Surrogate-model predictions

C in place of one N atom next to a Fe atom at an interstitial site in beta-Si3N4 was studied in ML-predicted HSE06, where its binding energy for C_N(-1) + Fe_i(0) → C_N–Fe_i(-1) equals 0.4 eV.
Within ML-predicted HSE06, Hf occupying one Si site as a nearest neighbour of substitutional N on the O site in zircon, ZrSiO4 is found to have a reaction energy gain for Hf_Si(0) + N_O(+1) → Hf_Si–N_O(+1) of 0.37 eV.
Within surrogate HSE06, a single Be interstitial and Ti occupying one Y site side by side in cubic Y2O3 (space group Ia-3) (remark: shallow levels aren't counted) is found to have a ε(0/-1) referenced to the valence band edge of 5.04 eV.
Sb migration by the vacancy mechanism in TiSi2 (space group Fddd) (C54, on Ti's site, paired with a vacancy of Ti) was studied in surrogate r2SCAN, where its migration barrier equals 4.04 eV.
Ta on Si's site next to Zn on Si's site in silicon was studied in estimated HSE06 (remark: shallow levels aren't counted), where its energy of the +1/0 transition above the valence band top equals 0.04 eV.
A complex of a Sn_Al substitution and a nitrogen vacancy in wurtzite AlN (space group P63mc) was studied in ML-estimated HSE06, where its reaction energy gain for Sn_Al(-1) + v_N(-1) → Sn_Al–v_N(-2) equals 2.97 eV.
A pair made of Ti-site In and vanadium in an interstitial position in anatase O₂Ti (space group No. 141) was studied in surrogate HSE06 (remark: shallow levels aren't counted), where its transition level above valence band (+2/+1) equals 2.71 eV.
Within estimated HSE06, an iron atom occupying a cadmium site paired with interstitial nitrogen in zinc-blende CdTe is found to have a stabilization energy of the pair in Fe_Cd(0) + N_i(0) → Fe_Cd–N_i(0) of 0.43 eV.
Co_Ge + V_Ge complex, q = +1 in Ge (diamond-cubic) was studied in surrogate HSE06, where its migration barrier equals 1.1 eV.
C substituting for Si adjacent to a single Cu atom replacing C in 4H-SiC was studied in surrogate HSE06, where its equilibrium binding energy at mid-gap equals 1.93 eV.
Within ML-HSE06, the Ag_Al-Hf_Al complex in θ-Al2O3 is found to have a binding energy for E_F pinned at the conduction band's bottom of -0.24 eV.
Within ML-HSE06, a complex of the Be_Ga substitutional defect and Hf at a site normally held by Ga at nearest-neighbour separation in wurtzite GaN is found to have a neutral complex dissociation energy of 3.38 eV.